Estimates, from a fitted model

compound | ML-estimated electron affinity E_A [eV]
Cs2YbBr5, 3.56
NaSnN₀.₉₆As₀.₀₄, 2.47
S0.95O0.05, 3.58
Tb2Se3, 4.41
CdHg(OCN)4, 2.94
Ga₃SnH₆CN, 3.28
HgRb₃F₄, 2.41
sulphur monoxide, 3.61